Machine-learning estimates for possibly hypothetical materials (not simulated directly).

Formula & Theory & Remark & Formation energy [eV atom⁻¹] \\
\hline
a-SiSbTeSe (atomic ratio Si:Sb:Te:Se = 15:5:44:36) & ML-r2SCAN+D3 & a learned potential made the glass & -0.11 \\